* Ba6Ca4Cr2S3 (barium calcium chromium sulfide) (P-3m1), (0001) surface plane: ML-r2SCAN+rVV10 E_surf 0.38 J m-2
* Mg2CdS3 (Cmc21): ML-GW (G₀W₀@r2SCAN) predicted VBM–CBM gap 4.44 eV
* Pb4LaSb3O13 (R3m): ML-DFT (r2SCAN) me* 0.38 m₀
* CuNi14CoW16N32 (I4), neutral N vacancy (VN), in the nitrogen-rich limit: ML-DFT (r2SCAN) energy of formation 0.44 eV
* Li2BaPH (Cmcm): ML-DFT (r2SCAN) effective hole mass 0.62 m₀
* C19Li13AtO (P-1): ML-r2SCAN+rVV10 effective hole mass 1.72 m₀
* Zr15GaCuMo2O37 (Imm2): ML-r2SCAN+U and HSE06 static relative permittivity 31.0
* intermetallic Sc4Rh2Ga (R-3m): ML-DFT (r2SCAN) ωp 3.23 eV
* langasite-type Sr3Al3NbSi2O14, vacancy-mediated Sr self-diffusion, ion charge: 2, path: the easiest: ML-r2SCAN on a learned potential's paths migration energy 2.07 eV
* SnP2N4 (Cmm2), at 300 K: ML-DFT (r2SCAN) lattice thermal conductivity without isotope scattering 10.6 W/m·K
* ZnS(110) [F-43m]/Ge(111) [Fd-3m] heterointerface: ML-r2SCAN+rVV10 with HSE06 band edges valence band step from Ge to ZnS -2.11 eV
* I4/mmm In(110) on Fm-3m Pd(100): ML-r2SCAN+rVV10 (remark: this method failed a lab check) ideal work of separation 3.49 J m-2
* K2Sr8Te9 (P-1), Te on Sr's site: ML-DD-RSH-CAM (remark: further charges may be stable) E(+/0) - E_VBM 0.76 eV
* Sc4P3 (scandium phosphide) (I-43d), (111) surface plane: ML-DFT (r2SCAN) E_surf 1.36 J m-2
* CaHCl(001) [P4/nmm]/BaS(100) [Fm-3m] heterointerface: ML-r2SCAN+rVV10 with HSE06 band edges valence band step from BaS to CaHCl -2.08 eV
* strontium orthostannate (Imma): ML-DFT (r2SCAN) effective hole mass 2.74 m₀